Estimated by a model fitted to DFT

cubic indium(III) oxide, defect pair of a Ta substitutional on In and a Si substitutional on In by ML-predicted DFT-HSE06 => pairing energy (neutral pair from neutral constituents, isolated defects minus complex) -0.09 eV
zinc-blende ZnS, migration of the Sn interstitial, 4+ charge state by estimated DFT-HSE06 => migration barrier 1.88 eV
wurtzite ZnO [P63mc], Li on Zn's site next to Nb on Zn's site by estimated DFT-HSE06 (remark: shallow levels aren't counted) => ε(2+/+) − E$_v$ 1.98 eV
hexagonal lanthana, defect pair of a Si substitutional on La and an Al substitutional on La by ML-predicted DFT-HSE06 => pairing energy (neutral pair from neutral constituents, isolated defects minus complex) 0.21 eV
zinc-blende Si$_{0.5}$Ge$_{0.5}$, defect pair of a Sc substitutional on Ge and a B substitutional on Ge, chemically ordered alloy by ML-DFT-HSE06 => pairing energy (B$_\text{Ge}$ (q = -1) + Sc$_\text{Ge}$ (q = -1) -> (B$_\text{Ge}$-Sc$_\text{Ge}$) (q = -2), isolated defects minus complex) -0.15 eV
monoclinic gallium(III) oxide, defect pair of Li in an interstitial position and a Ni substitutional on Ga by surrogate DFT-HSE06 => pairing energy (E$_F$ at the CBM, isolated defects minus complex) 0.69 eV
rhombohedral LaAlO3 [R-3c], Hf on Al's site next to Sc on La's site by estimated DFT-HSE06 => pairing energy (Hf$_\text{Al}$ (q = +1) + Sc$_\text{La}$ (q = 0) -> (Hf$_\text{Al}$-Sc$_\text{La}$) (q = +1), isolated defects minus complex) 0.21 eV
monoclinic HfO2 [P21/c], interstitial Li next to interstitial N by ML-DFT-HSE06 (remark: shallow levels aren't counted) => ε(0/2-) − E$_v$ 3.43 eV
AlN (aluminum nitride), defect pair of a Re substitutional on Al and a P substitutional on N by ML-predicted DFT-HSE06 => pairing energy (P$_\text{N}$ (q = 0) + Re$_\text{Al}$ (q = 0) -> (P$_\text{N}$-Re$_\text{Al}$) (q = 0), isolated defects minus complex) 0.73 eV
diamond (carbon), defect pair of K in an interstitial position and P on a lattice site by estimated DFT-HSE06 (remark: shallow levels aren't counted) => ε(0/-) − E$_v$ 4.98 eV
tetragonal germania, defect pair of a K substitutional on Ge and an As substitutional on Ge by ML-estimated DFT-HSE06 => pairing energy (As$_\text{Ge}$ (q = +1) + K$_\text{Ge}$ (q = 0) -> (As$_\text{Ge}$-K$_\text{Ge}$) (q = +1), isolated defects minus complex) 0.73 eV
rutile SnO2 [P42/mnm], As on Sn's site next to C on O's site by ML-estimated DFT-HSE06 => pairing energy (neutral pair from neutral constituents, isolated defects minus complex) 2.58 eV
2H-tungsten disulphide [P6$_3$/mmc], defect pair of a W-site vacancy and an Y substitutional on W by estimated DFT-HSE06 => pairing energy (neutral pair from neutral constituents, isolated defects minus complex) 2.09 eV
GaN (gallium(III) nitride), defect pair of Be in an interstitial position and a Ga-site vacancy by ML-predicted DFT-HSE06 (remark: shallow levels aren't counted) => E$_c$ − ε(0/-) 1.68 eV
4H-silicon carbide, defect pair of a S substitutional on C and a Pd substitutional on Si by ML-predicted DFT-HSE06 => pairing energy (Pd$_\text{Si}$ (q = 0) + S$_\text{C}$ (q = +2) -> (Pd$_\text{Si}$-S$_\text{C}$) (q = +2), isolated defects minus complex) 0.71 eV
InP (indium(III) phosphide), defect pair of Mn in an interstitial position and Cr in an interstitial position by surrogate DFT-HSE06 (remark: shallow levels aren't counted) => ε(2+/+) − E$_v$ 0.54 eV